Estimated by a model fitted to DFT

Hf0.5Zr0.5O2 in hafnia's polar orthorhombic form, with Hf and Zr in alternate (001) planes, gallium on the hafnium site next to lanthanum replacing a zirconium atom by surrogate HSE06 => binding energy (positive if they attract) (between neutral defects) 1.2 eV
diamond-cubic Ge (Fd-3m), Ag at a Ge site next to As in place of one Ge atom by ML-predicted HSE06 (remark: shallow levels aren't counted) => depth of the 0/-1 level below the CBM 0.41 eV
α-quartz SiO2, C in place of one Si atom paired with P replacing an O atom by ML-estimated HSE06 => binding energy of the neutral pair 2.15 eV
wurtzite ZnO, Mn in interstitial configuration with charge +1 by surrogate HSE06 => long-range migration barrier 0.75 eV
cubic CdTe, single S atom replacing Te immediately neighbouring the Cl-on-Te substitution by ML-estimated HSE06 => neutral-state association energy 0.1 eV
bixbyite Y2O3, S_O–V_O pair in the +2 charge state by estimated r2SCAN => migration barrier 1.73 eV
AlAs, Pd_i carrying total charge +1, zinc-blende by ML-predicted r2SCAN => migration barrier 0.37 eV
zinc-blende GaSb, Sn_Ga-Zr_Ga complex by ML-predicted HSE06 => association energy for Sn_Ga(+1) + Zr_Ga(+1) → Sn_Ga–Zr_Ga(+2) -0.21 eV
HfO2 (Pca21), F on O's site next to Nb on Hf's site by estimated HSE06 (remark: shallow levels aren't counted) => thermodynamic charge transition level (0/-2) from the valence band 5.39 eV
zinc-blende InP, Mg in place of one In atom next to substitutional Y on the In sublattice by surrogate HSE06 => binding energy of the -1 complex 0 eV
wurtzite GaN (P63mc), Sn on Ga's site next to interstitial K by estimated HSE06 => neutral binding energy -0.23 eV
α-Al2O3, B on Al's site next to Mo on Al's site by ML-HSE06 => binding energy in the neutral charge state 0.47 eV
β-Si3N4, Na on Si's site next to Te on N's site by estimated HSE06 => binding energy evaluated at the valence band's top 4.47 eV
diamond cubic Si (Fd-3m), copper interstitial next to interstitial fluorine by ML-HSE06 (remark: shallow levels aren't counted) => location of ε(+2/0) above the valence band edge 0.27 eV
zinc-blende GaAs (F-43m), Mo atom occupying a Ga site paired with Mo replacing a Ga atom by ML-predicted HSE06 (remark: shallow levels aren't counted) => 0/-1 thermodynamic level (from VBM) 1.21 eV
4H-SiC, one S atom in place of a host C atom and Ta at a site normally held by C on neighbouring sites by ML-HSE06 (remark: shallow levels aren't counted) => depth of the 0/-1 level below the CBM 0.03 eV
h-BN, aluminum replacing a boron atom next to copper at a boron site by surrogate HSE06 => pair binding energy (Al_B(0) + Cu_B(-1) → Al_B–Cu_B(-1)) 0.41 eV
rutile GeO2 (P42/mnm), Lu on the Ge sublattice in the first coordination shell of the F interstitial by ML-predicted HSE06 => binding energy when E_F lies at the conduction band's bottom 0.32 eV
2H-AlN, Mo substituting for Al with one Mg atom in place of a host Al atom as its nearest neighbour by surrogate HSE06 => binding energy (positive if they attract) (between neutral defects) 3.31 eV
monoclinic ZrO2, one Mo atom in place of a host Zr atom in the first coordination shell of Mg occupying one Zr site by ML-HSE06 => energy lowering upon pairing, Mg_Zr(-2) + Mo_Zr(0) → Mg_Zr–Mo_Zr(-2) 0.13 eV
C (Fd-3m), +2 state of the Cd_C-V_C pair, diamond-cubic by estimated r2SCAN => hopping barrier for long-range diffusion 8.6 eV
crystalline InGaZnO4, with Ga and Zn ordered in rows, nearest-neighbour configuration of Re substituting for Ga and a single Te atom replacing O by surrogate HSE06 (remark: shallow levels aren't counted) => (+1/0) level measured from the valence band maximum 2.84 eV
zinc-blende ZnSe, first-neighbour pair formed by one Cl atom in an interstitial position and Mg on the Zn sublattice by estimated HSE06 => energy released by the reaction Mg_Zn(0) + Cl_i(0) → Mg_Zn–Cl_i(0) 0.3 eV
bulk 2H-MoS2, Al on Mo's site next to Re on Mo's site by ML-estimated HSE06 (remark: shallow levels aren't counted) => transition level below conduction band (0/-1) 1.39 eV